Estimates, from a fitted model

Each compound, then its ML-estimated band gap [electronvolts]
K3AgSnSe4 1.99
BaBr6Si 5.26
In0.1Pb0.9Se 0.35
Ag1.92Au0.08CuTaTe4 (space group P-42m) 1.46
Sr2Ta0.8As0.2WF6 1.30
Bi0.9Sb1.1Te1.26Se1.74 0.23
Sr2Sc0.7Gd0.3SbO6 4.06
Ba2.6Sr0.4Bi2SO9 (space group P-3c1) 3.04
Mg4Te3O 2.40
Sr8Al10B12O41 5.94
Cd0.2Ga0.71Sb0.8Te0.29 0.70
Ba2NF 1.93
Sb8Pb3Se0.02S14.98 1.51
Cd0.2Ga2.376Cr0.024Ag0.4Te4 0.98
SnH5CI2.32Br0.68N2 1.73
Ce2Sb12Te2S15 0.90
TlGeVS4 1.41
BaDyCuSe3 1.96
Co3Bi2O6 1.90
Cu2Sn0.5Ge0.5Se3 0.76
Li3Se0.6S0.4H 4.23
InV4S0.5Se7.5 0.19
Ga4GeSb2Te 0.71
NaGdNiSe3 1.12